Surrogate-model predictions

Task: estimate the estimated HSE06 result for a Sb atom occupying a Ge site beside Ga on the Ge site in germanium.
Answer: binding energy (positive if they attract) (between neutral defects) 1.19 eV

Q: What does ML-estimated r2SCAN give for the +6 state of interstitial Se in HfO2 (polar orthorhombic)?
A: The migration barrier is 2.45 eV.

Task: estimate the ML-HSE06 result for a F_i interstitial beside Ag in place of one Si atom in 4H-SiC [P63mc] (remark: shallow levels aren't counted).
Answer: transition level above valence band (-3/-4) 2.99 eV

Q: What does ML-estimated r2SCAN give for interstitial vanadium diffusion in bulk 2H-molybdenum disulfide [P6₃/mmc, #194] (+2 charge state)?
A: The migration barrier is 1.39 eV.

Q: What does ML-HSE06 give for the Li-on-Al substitution next to an empty Al lattice site in α-Al2O3?
A: The energy gain upon Li_Al(+1) + v_Al(+2) → Li_Al–v_Al(+3) is 0.45 eV.

Q: What does ML-predicted HSE06 give for a complex of carbon substituting for silicon and a Sc_Si substitution in β-Si3N4?
A: The binding energy associated with C_Si(0) + Sc_Si(-1) → C_Si–Sc_Si(-1) is 0.57 eV.

Task: estimate the surrogate HSE06 result for an extra, interstitial Cl atom beside Be substituting for Hf in hafnon (HfSiO4) (remark: shallow levels aren't counted).
Answer: ε(-1/-2) above the valence band maximum 4.6 eV

Q: What does estimated HSE06 give for Cd substituting for Ge paired with Se at an O site in rutile GeO2?
A: The binding energy (attraction positive) for Cd_Ge(-2) + Se_O(0) → Cd_Ge–Se_O(-2) is 0.19 eV.

Task: estimate the ML-HSE06 result for a nearest-neighbor pair of an extra, interstitial F atom and Zn on the Ti site in anatase TiO2 (remark: shallow levels aren't counted).
Answer: thermodynamic charge transition level (-1/-3) from the valence band 1.48 eV

Q: What does ML-estimated HSE06 give for a single Sn atom replacing Si next to Zn occupying one Si site in α-quartz SiO2 [P3221] (remark: shallow levels aren't counted)?
A: The ε(-1/-2) above the valence band maximum is 2.94 eV.

Task: estimate the ML-predicted HSE06 result for Y on the Ga sublattice immediately neighbouring substitutional Mn on the Ga site in wurtzite GaN.
Answer: binding energy (Fermi level at mid-gap) 0.24 eV

Q: What does estimated HSE06 give for F on As's site next to interstitial vanadium (V, which isn't a vacancy) in zinc-blende GaAs [F-43m] (remark: shallow levels aren't counted)?
A: The transition level above valence band (+1/0) is 0.76 eV.